Values estimated by a neural network for real and hypothetical materials:

ML-r²SCAN+rVV10 with HSE06 band edges run on Mo(110) contact to ML WSe2 (remark: this method failed a lab check) finished: electron barrier = 0.7 eV
ML-HSE06 + spin-orbit coupling run on GaAs1−xPx (x = 0.6875)–Al0.3125Ga0.6875As0.8125P0.1875 heterointerface on a (001) Al0.25Ga0.75As substrate (remark: this method failed a lab check) finished: electron barrier from the first layer into the second = 0.1 eV
an ML model of the study of a defect (r²SCAN, against HSE06's band edges, with one trapped carrier's self-interaction removed) run on BaSrSn2Se3S in P21, Br on Se's site (remark: further charges may be stable) finished: defect's formation energy in mid-gap, under the growth that favours it = 0.7 eV
ML-r²SCAN with hybrid band edges run on a-Ta0.7Zr0.3O2.35 gate dielectric on Si (remark: a learned potential made the glass; this method failed a lab check) finished: electron barrier = 0.7 eV
ML-DFT (r2SCAN) run on trigonal Ba2CrN5 in P31m finished: energy of formation = -0.6 eV/atom
ML-DFT (r2SCAN) run on orthorhombic Y4MgS2 in Cmcm finished: phonon-limited resistivity at 300 K = 89 μΩ cm
ML-r²SCAN with HSE06's shift run on amorphous La0.43Ta0.27Al0.2Hf0.1O1.82 (remark: a learned potential made the glass; this method failed a lab check) finished: estimated Tauc gap = 5.2 eV
ML-DFT (r2SCAN) run on cubic Ca6SnO8 in Fm-3m finished: mean linear thermal expansion at 300 K = 11 ppm/K
ML-DFT (r2SCAN) run on (20-1) monoclinic Mg3Mo2TeO12 surface in P2/c finished: surface energy = 0.7 J/m2
ML-r²SCAN+rVV10 with HSE06 band edges run on film of Pm-3m CoAl(110) on C2/c Bi2Se3O10(11-1) (remark: this method failed a lab check) finished: electron barrier = 1.4 eV
ML-DFT (r2SCAN) run on tetragonal Pd4AuZn3 in P4/mmm finished: plasma frequency = 6.0 eV
ML-DFT (r2SCAN) run on hexagonal La3WO6(BO3) in P6_3 finished: electronic permittivity = 4.1